Approximate values from a learned model for known or invented materials:

With ML-r²SCAN+rVV10, we obtain for Cr(110) on BaWO4(001) (scheelite structure) (remark: this method failed a lab check) a work of separation of 1.29 J/m².
With ML-DFT-r2SCAN, we obtain for the (102) facet of strontium lanthanum yttrium oxide SrLaYO4 [Pnma] a surface energy of 1.05 J/m2.
Calculations on cubic Na2Se(110) covered by cubic Co2MnGe(110), coincidence cell 2 with ML-r²SCAN+rVV10 with HSE06 band edges (remark: this method failed a lab check) yield an electron barrier of 0.27 eV.
With ML-r²SCAN+rVV10, we obtain for the yttrium germanide Y3Ge4 [Cmcm] a plasma frequency of 2.83 eV.
With ML-DFT-r2SCAN, we obtain for GdNiPt5 intermetallic [P4/mmm] a bulk modulus of 197 GPa.
Calculations on monolayer MoSSe (S side down) on Al(100) with ML-r²SCAN+rVV10 yield a unrelaxed work of separation of 0.49 J/m².
Calculations on CaNa6Ba2IBr2F15 [Pna21] with ML-DFT-r2SCAN yield a static dielectric constant of 8.5.
Calculations on α-Rb2C2O4 with ML-DFT-r2SCAN yield an electronic permittivity of 2.35.
With an ML model of an optimally tuned hybrid with spin-orbit coupling, we obtain for Mg3Al2Ge4O14 [P21/m] a predicted band gap of 6.78 eV.
Calculations on tantalum containing dissolved zirconium at 550 kelvin with ML-DFT-r2SCAN yield a free energy of segregation to grain boundaries of -0.54 eV.
Calculations on the ZrAs–CdTe(001) interface with ML-r²SCAN with HSE06 band edges (remark: this method failed a lab check) yield an electron barrier of 0.47 eV.
With ML-DFT-HSE06, we obtain for a substitutional tin impurity at the indium site in CaFe2O4-type In2SrO4 (remark: further charges may be stable) a transition level above valence band (+1/0) of 3.48 eV.
Calculations on HfAl3 on SiGe(110) with ML-DFT-r2SCAN yield an interface energy of 1.09 J/m².
Calculations on a film of crystalline NbPd on a-ZrO2 with ML-DFT-r2SCAN (remark: a learned potential made the glass; this method failed a lab check) yield an effective work function of 3.94 eV.
With ML-DFT-r2SCAN, we obtain for amorphous Zr50Fe29Ti9W12 (remark: a learned potential made the glass) a density of 8.00 g/cm³.
With ML-r²SCAN with HSE06's shift, we obtain for amorphous Ge52Mo48 oxynitride with 50% N (remark: a learned potential made the glass; this method failed a lab check) a predicted Tauc gap of 2.96 eV.